Machine-learning estimates, not calculations

Within estimated r2SCAN+rVV10, monoclinic CoGe(100) on a TaN(10$\bar{1}$1) (P$\bar{6}$2m) substrate is found to have a work per unit area to separate the interface into two free surfaces of 2.8 J/m2.

pyrite-type CuS$_{2}$(110) on a tetragonal ZrAl$_{3}$(001) substrate was studied in estimated r2SCAN+rVV10, where its work per unit area to separate the interface into two free surfaces equals 2.8 J/m2.

Within estimated r2SCAN+rVV10, C15 YRh$_{2}$(100) on an orthorhombic CrB(010) substrate is found to have a work per unit area to separate the interface into two free surfaces of 3.7 J/m2.

Within estimated r2SCAN+rVV10, monoclinic Pd$_{5}$B$_{2}$(100) on a FeB-type ZrGe(010) substrate is found to have a work per unit area to separate the interface into two free surfaces of 3.2 J/m2.

Within estimated r2SCAN+rVV10, Fd-3m YNi2(100) on Im-3m Na(110) is found to have a work per unit area to separate the interface into two free surfaces of 1.2 J/m2.

Within estimated r2SCAN+rVV10, rhombohedral NaScO$_{2}$(10$\bar{1}$4) on a cubic GaN(110) substrate is found to have a work per unit area to separate the interface into two free surfaces of 1.7 J/m2.

hexagonal Zr$_{3}$Al$_{3}$C$_{5}$(0001) on an orthorhombic Ti$_{3}$B$_{4}$(001) substrate was studied in estimated r2SCAN+rVV10, where its work per unit area to separate the interface into two free surfaces equals 3.5 J/m2.

Within estimated r2SCAN+rVV10, C15 LuIr$_{2}$(110) on a monoclinic Cu$_{2}$SnS$_{3}$(010) substrate (remark: this method failed a lab check: work of separation) is found to have a work per unit area to separate the interface into two free surfaces of 3 J/m2.

Within estimated r2SCAN+rVV10, Ir(001) on Li3PO4(010) (lithiophosphate structure) (remark: this method failed a lab check: a work of adhesion's change between two substrates) is found to have a reversible work per unit area to separate the interface into two free surfaces of 1 J/m2.

Within estimated r2SCAN+rVV10, Fm-3m Ag(111) on Pnma LaInO3(110) (remark: this method failed a lab check: work of separation) is found to have a work per unit area to separate the interface into two free surfaces of 0.9 J/m2.

a film of Pt(001) on FeB-type TiSi(210) was studied in estimated r2SCAN+rVV10 (remark: this method has passed no lab check, and failed one on pairs that react), where its reversible work per unit area to separate the interface into two free surfaces equals 4.7 J/m2.

rhombohedral RbErS$_{2}$(0001) on a tetragonal Ba$_{3}$In$_{2}$O$_{6}$(001) substrate was studied in estimated r2SCAN+rVV10, where its work per unit area to separate the interface into two free surfaces equals 0.3 J/m2.

Within estimated r2SCAN+rVV10, rhombohedral RbSmSe$_{2}$(10$\bar{1}$4) on an anti-Ruddlesden-Popper Ca$_{4}$P$_{2}$O(001) substrate is found to have a work per unit area to separate the interface into two free surfaces of 1 J/m2.

hexagonal Ru(0001) on a cubic PdCu$_{3}$(110) substrate was studied in estimated r2SCAN+rVV10, where its work per unit area to separate the interface into two free surfaces equals 3.7 J/m2.

cubic RbCaF$_{3}$(110) on a trigonal BiPO$_{4}$(10$\bar{1}$0) substrate was studied in estimated r2SCAN+rVV10, where its work per unit area to separate the interface into two free surfaces equals 1.1 J/m2.

Within estimated r2SCAN+rVV10, I4/mcm TiSb2(110) on Pm-3m Ti3AlC(100) is found to have a work per unit area to separate the interface into two free surfaces of 2.5 J/m2.